Estimates, from a fitted model

# ML-estimated bulk modulus [GPa]; ML-estimated volume per atom [Å³ per atom]; ML-estimated Young modulus [gigapascals]
Pt₃Sc₂Ge₄ = 150 16.9 147
MnGa6Cd2Cl24 = 14 28 17.1
GaSbS₄ = 21 25 32.8
Cr₆ZrTe₉S₂ = 42 23 66
Tc₃YbO₁₂ = 41 15.9 57
Zr₂.₈₆N₃.₇₁O₀.₂₉ = 220 11.3 302
In7Mo3 = 100 21 140
As₆BiPb₁₀BrO₂₆ = 53 15.9 60
Gd₂S₀.₆O₂.₄ = 120 16.1 164
AuAs₂ = 100 20 98
Ti₂In₂O₇ = 210 11.3 232
Zr0.4Ti0.6C0.994 = 230 11.6 424
Cu₀.₃Co₂.₇O₄ = 200 9.4 179
InTi₂Si = 120 17.1 164
Ca2Si2Se7 = 38 26 45.2
NbTiZrSi = 140 17.7 202